Read every value below as a machine-learned estimate of what the stated method would give, not as a calculation or measurement. Some random noise has been added.

Checked the ML-predicted HSE06 pairing energy (isolated neutral defects minus neutral pair, positive if bound) for an interstitial Sc atom in the first coordination shell of Bi substituting for S in bulk 2H-MoS2 and got 1.1 eV.
Note on the vacancy-dopant cluster Al3NV in Ge (remark: all defects neutral): cumulative binding energy with ML-predicted HSE06 is about 2.94 eV.
For F on the O sublattice next to a single O interstitial in HfO2 (P21/c), we find the ML-predicted HSE06 pairing energy (isolated neutral defects minus neutral pair, positive if bound) to be 3.9 eV.
Estimated binding energy (energy released when two neutral defects form a neutral pair) for a single P atom replacing Cd and substitutional Br on the Te site side by side in CdTe (F-43m) (ML-predicted HSE06): 1.0 eV.
The predicted relaxed work of separation (cost per unit area of detaching the film, with the impurity on the more favourable face) for the Pd(111)/HfO2(111) (baddeleyite structure) boundary decorated with N at an areal density of 6.2 nm^-2 (remark: this method failed a lab check: a work of adhesion's change between two substrates), using ML-predicted r2SCAN+rVV10, is 0.9 J/m2.
ML-predicted r2SCAN | YSb on Si(001) with interstitial Zn at the interface (remark: an idealized interface) | dopant segregation energy (positive if the dopant prefers the semiconductor interior to every interface site) | -2.3 eV
In this work, the binding energy (cost of moving the two defects far apart, all species neutral) for one Sn atom in place of a host Ge atom as a nearest neighbour of F at a site normally held by Ge in SiGe (F-43m) at the ML-predicted HSE06 level is about 0.7 eV.
Our ML-predicted HSE06 estimate of the pair dissociation energy (energy needed to split the neutral pair into isolated neutral defects) for a pair of adjacent defects in ZnTe comprising Cl occupying one Te site and a single Zr atom replacing Zn is about 0.42 eV.
Note on Bi(0001) on CoSi2(110) (fluorite structure) with Mn at a coverage of 1.57 ML where the two meet (remark: not checked against measurements): relaxed separation work (lower of the values for leaving the impurity on the film or on the substrate) with ML-predicted r2SCAN is about 1.1 J/m².
With the ML-predicted r2SCAN functional, the dopant segregation energy (best interface site relative to the semiconductor interior, negative if the interface is preferred) for N substituting for Ge at the interface of TaPd3 on Ge(111) (remark: an idealized interface) works out to -1.0 eV.
